Machine-learning estimates, not calculations

monoclinic hafnium oxide [#14], complex formed by hafnium-site arsenic and hafnium-site carbon (AsHf–CHf) / ML-estimated HSE06 (remark: shallow levels aren't counted) / (-3/-5) defect level above the top of the valence band: 5.04 eV
C [Fd-3m], interstitial Li next to interstitial O / ML-predicted HSE06 / binding energy Eb (Li(i)^• + O(i)^× ⇌ (Li(i)–O(i))^•, energy cost of separating the pair): 1.48 eV